These calculated values have been blurred a little, so none is exact

compound & space group & case & method & remark & result \\
\hline
c-Si & - & substitutional Pt atom neighboring a substitutional Sn atom (PtSi–SnSi) & approximate HSE06 & - & acceptor level (0/−) above E_v 0.55 eV \\
m-HfO2 & - & Sr atom occupying a Hf lattice site neighboring a Li interstitial defect (Sr_Hf–Li_i) & approximate HSE06 & at or just beyond a band edge in HSE06 & double acceptor level (−/2−) above E_v 5.65 eV \\
θ-Al2O3 & C2/m & N on O's site next to interstitial H & approximate HSE06 & - & complex binding energy for N_O^- + H_i^+ -> (N_O–H_i)^0 (energy cost of separating the pair) 1.56 eV \\
4H-SiC & - & O atom occupying a C lattice site neighboring a Si-on-C antisite defect (OC–SiC) & approximate HSE06 & - & complex binding energy for O_C^0 + Si_C^0 -> (O_C–Si_C)^0 (energy cost of separating the pair) 1.71 eV \\